Estimates from a network trained on simulations for known or invented materials (not calculations):

Task: estimate the ML-r²SCAN+rVV10 shifted to the HSE06 gap result for CsTlGeOS2 in C2/m.
Answer: refractive index n (λ → ∞) 2.11

Task: estimate the ML-r²SCAN+rVV10 shifted to the HSE06 gap result for H7C8N11 in #147.
Answer: refractive index n (λ → ∞) 1.86